Output of a DFT surrogate:

With ML-r²SCAN, we obtain for cubic Sr2Mg6N in Fm-3m an elastic shear modulus of 17 GPa.